{"compound": "Ca4AgZn3", "space_group": "Pmm2", "system": "(111) surface", "method": "ML-RPBE", "RPBE adsorption energy of C [eV]": 2.9}
{"compound": "STe", "space_group": "Fm-3m", "method": "ML-r²SCAN+rVV10, from the Fermi surface", "mean plasma frequency [eV]": 9.5}
{"compound": "amorphous Si–Al–Nb–O–N (27 at.% Si, 6.2 at.% Al, 5.4 at.% Nb, 30.7 at.% O and 30.7 at.% N)", "method": "ML-r2SCAN meta-GGA", "remark": "a learned potential made the glass", "low-frequency dielectric constant": 9}
{"compound": "tetragonal BaIrSi", "space_group": "P4/nmm", "method": "ML-r²SCAN+rVV10", "formation enthalpy [eV/atom]": -0.8}
{"compound": "amorphous Hf26Ti7.3O66.7", "method": "ML-r²SCAN+rVV10", "remark": "a learned potential made the glass", "modulus of elasticity in tension [GPa]": 146}
{"compound": "ZrTe2/1L-PdS2 junction", "method": "ML-r²SCAN+rVV10", "unrelaxed interfacial cleavage energy [J/m^2]": 0.3}
{"compound": "Im-3m Ta(110) on R-3m GeSb2Te4(0001)", "method": "ML-r²SCAN+rVV10 with HSE06 band edges", "remark": "this method failed a lab check", "electron barrier height [eV]": 0.0}
{"compound": "amorphous Si–Ge–B–O–N (26.7 at.% Si, 4.6 at.% Ge, 3.9 at.% B, 57.7 at.% O and 7.1 at.% N)", "method": "ML-r²SCAN+rVV10", "remark": "a learned potential made the glass", "energy of formation from the elements [eV/atom]": -2.5}